Predictions of a model fitted to DFT for possibly hypothetical materials (not first-principles results).

formula, space group, method, static dielectric constant
AlScLa2O6, P2_1/c, ML-r2SCAN, 27
Pb2ZnMgLa4O12, P-1, ML-r2SCAN, 25
Na2Al2Se3S, C2, ML-r2SCAN and r2SCAN+rVV10, 7
Ag2CaTe2, Pnma, ML-r2SCAN, 18
BaCaZnSb2, Cmm2, ML-r2SCAN and r2SCAN+rVV10, 19
GaCsGe2TeS3, Pccm, ML-r2SCAN+rVV10, 11
TiV2O7, P1, ML-r2SCAN+U and HSE06, 37
C13H10N2O, P2_1, ML-r2SCAN, 4.0